A fitted model's guesses (not calculations):

When (PO2)ClO4 (space group C2/c) is calculated with ML-r2SCAN+rVV10 shifted to the HSE06 gap, the predicted absorption threshold measured from the band-gap energy is 0.136 eV.
When C12H12InAg2N2 (space group P-1) is calculated with ML-r2SCAN+rVV10 shifted to the HSE06 gap, the predicted absorption threshold measured from the band-gap energy is 0.119 eV.
When GeOF2 (space group #14) is calculated with ML-r2SCAN+U shifted to the HSE06 gap, the predicted absorption threshold measured from the band-gap energy is 0.211 eV.
We ran ML-r2SCAN+rVV10 shifted to the HSE06 gap on BiZnAlS4 (space group #1) and found that its predicted absorption threshold measured from the band-gap energy is 0.266 eV.
We ran ML-r2SCAN+rVV10 shifted to the HSE06 gap on Cs2ZrIBr5 (space group #107) and found that its predicted absorption threshold measured from the band-gap energy is 0.138 eV.
When C8H12MnF2O4S (space group #26) is calculated with ML-r2SCAN+rVV10 shifted to the HSE06 gap, the predicted absorption threshold measured from the band-gap energy is 0.235 eV.
When Ag5CaCl12 (space group #2) is calculated with ML-r2SCAN+rVV10 shifted to the HSE06 gap, the predicted absorption threshold measured from the band-gap energy is 0.048 eV.
We ran ML-r2SCAN+rVV10 shifted to the HSE06 gap on Cs4SnGeSe6 (space group #8) and found that its predicted absorption threshold measured from the band-gap energy is 0.148 eV.
We ran ML-r2SCAN shifted to the HSE06 gap on NiSr3(CO3)4 (space group #155) and found that its predicted absorption threshold measured from the band-gap energy is 0.314 eV.
We ran ML-r2SCAN shifted to the HSE06 gap on CsAl(CN2)2 (space group #60) and found that its predicted absorption threshold measured from the band-gap energy is 0.628 eV.
We ran ML-r2SCAN shifted to the HSE06 gap on TiSn9O20 (space group #65) and found that its predicted absorption threshold measured from the band-gap energy is 0.755 eV.
We ran ML-r2SCAN shifted to the HSE06 gap on K3Sn2GeH3O9 (space group #146) and found that its predicted absorption threshold measured from the band-gap energy is 0.270 eV.
When InSnTaO6 (space group #12) is calculated with ML-r2SCAN shifted to the HSE06 gap, the predicted absorption threshold measured from the band-gap energy is 0.510 eV.
When RbKPbCl6 (space group #149) is calculated with ML-r2SCAN+rVV10 shifted to the HSE06 gap, the predicted absorption threshold measured from the band-gap energy is 0.094 eV.
We ran ML-r2SCAN+U shifted to the HSE06 gap on SrGa2Fe2HgO8 (space group I41/a) and found that its predicted absorption threshold measured from the band-gap energy is 0.331 eV.
When Li2Ag2PuS4 (space group #12) is calculated with ML-r2SCAN shifted to the HSE06 gap, the predicted absorption threshold measured from the band-gap energy is 0.222 eV.